Output of a DFT surrogate (not simulated directly):

formula  symmetry  theory  electronic permittivity
Ba₃Bi₂  #164  ML-r²SCAN and r²SCAN+rVV10  10.1